According to ML-r2SCAN+rVV10, amorphous Si41S59 (at.%) (remark: a learned potential made the glass) has a ΔE_f of -0.51 eV/atom.
At the ML-r2SCAN+rVV10 level, amorphous Ta68Ge23Ga9 oxide (remark: a learned potential made the glass) shows a ΔE_f of -2.68 eV/atom.
According to ML-r2SCAN meta-GGA, amorphous Zr41Ni34Ti12B13 (at.%) (remark: a learned potential made the glass) has a ΔE_f of -0.29 eV/atom.
At the ML-r2SCAN meta-GGA level, amorphous Fe74B19P7 (remark: a learned potential made the glass) shows a ΔE_f of -0.03 eV/atom.
According to ML-r2SCAN+rVV10, amorphous In7Ge27Te66 (at.%) (remark: a learned potential made the glass) has a ΔE_f of 0.00 eV/atom.
According to ML-r2SCAN+rVV10, amorphous (SiO2)0.578(TiO2)0.311(B2O3)0.111 (remark: a learned potential made the glass) has a ΔE_f of -2.96 eV/atom.
According to ML-r2SCAN+rVV10, amorphous Ag37In29As34 (at.%) (remark: a learned potential made the glass) has a ΔE_f of 0.04 eV/atom.
According to ML-r2SCAN+rVV10, amorphous Fe15Si31C18H36 (at.%, 2.510 g/cm3) (remark: a learned potential made the glass) has a ΔE_f of 0.08 eV/atom.
At the ML-r2SCAN+rVV10 level, amorphous (In2O3)0.215(Al2O3)0.174(ZnO)0.306(SnO2)0.306 (remark: a learned potential made the glass) shows a ΔE_f of -2.09 eV/atom.
At the ML-r2SCAN+rVV10 level, amorphous (ZrO2)0.744(Bi2O3)0.163(HfO2)0.093 (remark: a learned potential made the glass) shows a ΔE_f of -3.08 eV/atom.
At the ML-r2SCAN+rVV10 level, amorphous (In2O3)0.317(ZrO2)0.345(SnO2)0.276(Al2O3)0.062 (remark: a learned potential made the glass) shows a ΔE_f of -2.39 eV/atom.
According to ML-r2SCAN+rVV10, amorphous (ZnO)0.556(TeO2)0.374(In2O3)0.07 (remark: a learned potential made the glass) has a ΔE_f of -1.49 eV/atom.
At the ML-r2SCAN+rVV10 level, amorphous (SiO2)0.639(La2O3)0.183(BaO)0.107(ZrO2)0.071 (remark: a learned potential made the glass) shows a ΔE_f of -3.34 eV/atom.
According to ML-r2SCAN+rVV10, amorphous (B2O3)0.58(MgO)0.319(Al2O3)0.101 (remark: a learned potential made the glass) has a ΔE_f of -2.70 eV/atom.
According to ML-r2SCAN meta-GGA, amorphous Ni66Ga31Cu3 (at.%) (remark: a learned potential made the glass) has a ΔE_f of -0.20 eV/atom.
According to ML-r2SCAN meta-GGA, amorphous Ni59Mg41 (remark: a learned potential made the glass) has a ΔE_f of -0.07 eV/atom.
According to ML-r2SCAN+rVV10, amorphous Se57W15Te28 (remark: a learned potential made the glass) has a ΔE_f of -0.17 eV/atom.
At the ML-r2SCAN+rVV10 level, amorphous Al55Y20Sr14Pd11 oxide (remark: a learned potential made the glass) shows a ΔE_f of -3.18 eV/atom.
According to ML-r2SCAN+rVV10, amorphous (Al2O3)0.563(ZrO2)0.413(Ta2O5)0.024 (remark: a learned potential made the glass) has a ΔE_f of -3.34 eV/atom.
According to ML-r2SCAN+rVV10, amorphous Sb5Se81S14 (remark: a learned potential made the glass) has a ΔE_f of 0.08 eV/atom.
At the ML-r2SCAN meta-GGA level, amorphous Fe90Co5Hf5 (at.%) (remark: a learned potential made the glass) shows a ΔE_f of 0.08 eV/atom.
At the ML-r2SCAN+rVV10 level, amorphous Mg63Ir37 (at.%, 2.535 g/cm3) (remark: a learned potential made the glass) shows a ΔE_f of -0.17 eV/atom.
According to ML-r2SCAN+rVV10, amorphous Ta74Mo15B11 oxide (remark: a learned potential made the glass) has a ΔE_f of -2.86 eV/atom.
At the ML-r2SCAN meta-GGA level, amorphous W72N28 (at.%) (remark: a learned potential made the glass) shows a ΔE_f of 0.13 eV/atom.
At the ML-r2SCAN+rVV10 level, amorphous (TeO2)0.48(SiO2)0.29(ZrO2)0.23 (remark: a learned potential made the glass) shows a ΔE_f of -2.20 eV/atom.
At the ML-r2SCAN+rVV10 level, amorphous Si0.66Ba0.2La0.14O0.472N0.839 (remark: a learned potential made the glass) shows a ΔE_f of -1.94 eV/atom.
According to ML-r2SCAN+rVV10, amorphous Ta62Si21N6H11 (at.%, 2.647 g/cm3) (remark: a learned potential made the glass) has a ΔE_f of -0.06 eV/atom.
According to ML-r2SCAN+rVV10, amorphous Hf0.63Ba0.37O0.652N0.652 (remark: a learned potential made the glass) has a ΔE_f of -2.48 eV/atom.
According to ML-r2SCAN+rVV10, amorphous (SiO2)0.56(ZrO2)0.341(P2O5)0.099 (remark: a learned potential made the glass) has a ΔE_f of -3.05 eV/atom.
According to ML-r2SCAN+rVV10, amorphous (SiO2)0.844(B2O3)0.139(Al2O3)0.017 (remark: a learned potential made the glass) has a ΔE_f of -2.88 eV/atom.
According to ML-r2SCAN+rVV10, amorphous Ta57Mg22Co16Ba5 oxide (remark: a learned potential made the glass) has a ΔE_f of -2.96 eV/atom.
According to ML-r2SCAN+rVV10, amorphous (Nb2O5)0.293(BaO)0.496(Al2O3)0.211 (remark: a learned potential made the glass) has a ΔE_f of -3.15 eV/atom.